# Predictions of a model fitted to DFT for materials that may not exist

With ML-DFT-HSE06, we obtain for orthorhombic SiAg<sub>2</sub>Te<sub>2</sub>S [Cmm2] an estimated band gap of 1.26 eV.
With ML-DFT-HSE06, we obtain for monoclinic NaVO<sub>4</sub>H<sub>2</sub> [C2/c] an estimated band gap of 4.84 eV.
Calculations on cubic LuAgCs<sub>2</sub>Cl<sub>6</sub> [Fm-3m] with ML-DFT-HSE06 yield an estimated band gap of 5.37 eV.
With ML-DFT-HSE06, we obtain for LiSnVS3 [Cmcm] an estimated band gap of 0.70 eV.
Calculations on trigonal HgCdMg<sub>4</sub>AsSe<sub>7</sub> [P321] with ML-DFT-HSE06 yield an estimated band gap of 0.40 eV.
Calculations on rhombohedral CuNb<sub>5</sub>B<sub>18</sub> [R3c] with ML-DFT-HSE06 yield an estimated band gap of 0.00 eV.
Calculations on monoclinic C<sub>14</sub>H<sub>8</sub>O<sub>2</sub> [P2<sub>1</sub>/c] with ML-DFT-HSE06 yield an estimated band gap of 2.94 eV.
With ML-DFT-HSE06, we obtain for BaSnSi2O6 [Cmcm] an estimated band gap of 4.63 eV.
Calculations on monoclinic Zn<sub>4</sub>Sc<sub>3</sub>Mg<sub>3</sub>HfBa [Cm] with ML-DFT-HSE06 yield an estimated band gap of 0.00 eV.
Calculations on BaCuInS3 [Pmn21] with ML-DFT-HSE06 yield an estimated band gap of 1.67 eV.
With ML-DFT-HSE06, we obtain for trigonal WLu<sub>2</sub>O<sub>6</sub> [P321] an estimated band gap of 4.76 eV.
With ML-DFT-HSE06, we obtain for triclinic Ag<sub>2</sub>Tc<sub>3</sub>Mn<sub>3</sub>Ca<sub>8</sub>O<sub>18</sub> [P-1] an estimated band gap of 2.29 eV.
Calculations on tetragonal Ti<sub>2</sub>Cu<sub>2</sub>Eu<sub>2</sub>Ba<sub>2</sub>O<sub>11</sub> [P4/mmm] with ML-DFT-HSE06 yield an estimated band gap of 2.11 eV.
With ML-HSE06 with spin-orbit coupling, we obtain for trigonal Mo<sub>2</sub>RbCs<sub>3</sub>S<sub>8</sub> [P-3m1] an estimated band gap of 2.63 eV.
With ML-DFT-HSE06, we obtain for Al4SbSiTe3 [C2/m] an estimated band gap of 1.37 eV.
Calculations on monoclinic ZnMnCaP<sub>2</sub> [P2/m] with ML-DFT-HSE06 yield an estimated band gap of 1.38 eV.
With ML-DFT-HSE06, we obtain for RaZnBr4 [I41/amd] an estimated band gap of 4.86 eV.
Calculations on orthorhombic MoNb<sub>2</sub>O<sub>8</sub> [F222] with ML-DFT-HSE06 yield an estimated band gap of 3.21 eV.
With ML-DFT-HSE06, we obtain for orthorhombic AlHgTlF<sub>6</sub> [Imma] an estimated band gap of 4.48 eV.
With ML-DFT-HSE06, we obtain for monoclinic TiSi<sub>7</sub>O<sub>4</sub> [P2<sub>1</sub>/c] an estimated band gap of 1.05 eV.
With ML-DD-r²SCANH with spin-orbit coupling, we obtain for tetragonal PbSeO<sub>3</sub> [P4<sub>1</sub>] an estimated band gap of 4.89 eV.
Calculations on monoclinic Ga<sub>5</sub>TlTe<sub>8</sub> [P2<sub>1</sub>] with ML-DFT-HSE06 yield an estimated band gap of 1.47 eV.
Calculations on tetragonal U<sub>2</sub>LiK<sub>3</sub>SiS<sub>9</sub> [I4<sub>1</sub>md] with ML-DFT-HSE06 yield an estimated band gap of 2.41 eV.
Calculations on KAlF4 [P4/mmm] with ML-DFT-HSE06 yield an estimated band gap of 9.35 eV.
Calculations on orthorhombic TaAu<sub>2</sub>CuTe<sub>4</sub> [I222] with ML-DFT-HSE06 yield an estimated band gap of 0.99 eV.
Calculations on BaSrY2S5 [Pm] with ML-DFT-HSE06 yield an estimated band gap of 2.43 eV.
Calculations on rhombohedral Fe<sub>2</sub>NiSiO<sub>6</sub> [R3m] with ML-DFT-HSE06 yield an estimated band gap of 3.10 eV.
Calculations on tetragonal ScTiN [P4/nmm] with ML-DFT-HSE06 yield an estimated band gap of 0.00 eV.
With ML-DFT-HSE06, we obtain for VIrFeSi [F-43m] an estimated band gap of 0.54 eV.
Calculations on triclinic NbUNdB<sub>6</sub>O<sub>16</sub> [P1] with ML-G0W0 with spin-orbit coupling (remark: 4f levels left out) yield an estimated band gap of 5.48 eV.
With ML-DFT-HSE06, we obtain for hexagonal CuLuO<sub>2</sub> [P6<sub>3</sub>/mmc] an estimated band gap of 3.89 eV.
With ML-DFT-HSE06, we obtain for orthorhombic SnAc<sub>3</sub>K<sub>3</sub>Te<sub>7</sub> [Pmma] an estimated band gap of 1.77 eV.